Surrogate-model predictions

With estimated r2SCAN+rVV10, we obtain for Pm-3m Ni3Ge(100) on Pm-3m HfRu(110) an ideal work of separation of 5.03 J m-2.
With estimated r2SCAN+rVV10, we obtain for I4/mmm SrO2(001) on P212121 ZnO2H2(001) an ideal work of separation of 0.71 J m-2.
With estimated r2SCAN+rVV10, we obtain for a film of IrGe4(0001) on Hf2N2S(0001) (remark: this method failed a lab check: work of separation) an ideal work of separation of 1.74 J m-2.
With estimated r2SCAN+rVV10, we obtain for a film of scandium monogermanide (001) on sodium chloride (100) (remark: this method failed a lab check: work of separation) an ideal work of separation of 0.37 J m-2.